Estimates, from a fitted model

# ML-estimated energy gap [eV]; ML-estimated modulus of compression [GPa]
Li2MgI4 | 5.02 19.0
K4WBr2O4 | 4.63 21.5
SnZr0.3Te0.7Se3 | 1.05 29.1
DyAuS2 | 2.34 58
Ga0.84Cd0.1Sb0.9Te0.16 | 0.72 54
YbBi7O12 | 2.71 67
N0.9Au0.1 | 3.27 11.1
K1.8Tl0.2N2O4 | 3.04 18.6